Estimates for ideal, clean interfaces

orthorhombic ThSe₂(101) covered by hexagonal MoP(101̄1) by ML-estimated r2SCAN+rVV10 (remark: this method failed a lab check: work of separation) => work of separation 1.6 J/m²
tetragonal CoPt(001) covered by tetragonal Gd₂BiO₂(001) by ML-estimated r2SCAN+rVV10 => work of separation 3.6 J/m²
tetragonal Mo₂N(100) covered by hexagonal Cd(101̄0) by ML-estimated r2SCAN+rVV10 => work of separation 2.1 J/m²
orthorhombic SrZrO₃(001) covered by monoclinic As₂Se₃(010) by ML-estimated r2SCAN+rVV10 => work of separation 0.5 J/m²